{"compound": "Ba3SnSe2S2", "space_group": "Cm", "method": "ML-r2SCAN+rVV10", "Young's modulus [GPa]": 47}
{"compound": "ZrSi7", "space_group": "Cmcm", "method": "ML-r2SCAN", "interband ε2 (3 eV)": 22}
{"compound": "C2/m NbSb2(001) on P3121 Te(10-10)", "method": "ML-r2SCAN+rVV10", "shortest distance across [Å]": 2.7}
{"compound": "Sc3Ta2Te3RhO9", "space_group": "R3m", "method": "ML-r2SCAN+rVV10", "states at Fermi level with spin-orbit coupling [per eV per atom]": 0.13}
{"compound": "TaRh3Ge3", "space_group": "P1, triclinic", "method": "ML-r2SCAN", "states at Fermi level [per eV per atom]": 0.37}
{"compound": "CoP2S6", "space_group": "R3, rhombohedral", "method": "ML-r2SCAN+rVV10", "zero point energy [meV/atom]": 51}
{"compound": "ordered Si2.5Sn2.5Ag", "space_group": "P4/mmm, tetragonal", "method": "ML-r2SCAN", "reflectance (450 nm) [%]": 65}
{"compound": "LiAl(CN2)2", "space_group": "Pbcn", "method": "ML-r2SCAN", "elastic constant (C12) [GPa]": 60}